# Learned estimates of DFT results for real and hypothetical materials

K3La3YTlSe8 [P312] by ML-r²SCAN+rVV10 and r²SCAN → m_pol (holes) 1.59 m_0
Ca2SnTiGe2O10 [P-1] by ML-r2SCAN → m_pol (holes) 10.6 m_0
PbMnO3 [I4/m] by ML-r2SCAN → m_pol (holes) 3.49 m_0
La2Pt2O7 [Fd-3m] by ML-r2SCAN → m_pol (holes) 2.67 m_0
Ba4Ge2B3H2BrO10 [Imm2] by ML-r2SCAN → m_pol (holes) 7.3 m_0
Ba2SiSe2S2 [P21/m] by ML-r²SCAN+rVV10 and r²SCAN → m_pol (holes) 2.29 m_0
Ca2MgPAs [Cmc21] by ML-r²SCAN+rVV10 and r²SCAN → m_pol (holes) 0.80 m_0
Au2AgSiTe4 [Pmn21] by ML-r2SCAN → m_pol (holes) 0.63 m_0
SrHf15Mg5SiO38 [P-1] by ML-r2SCAN → m_pol (holes) 12.6 m_0
ZnSiAs2 [I-42d] by ML-r2SCAN → m_pol (holes) 0.249 m_0
Ag4Ge3S2O6 [Fdd2] by ML-r²SCAN+rVV10 and r²SCAN → m_pol (holes) 4.6 m_0
CuCd2AlSe4 [I-42m] by ML-r2SCAN → m_pol (holes) 0.95 m_0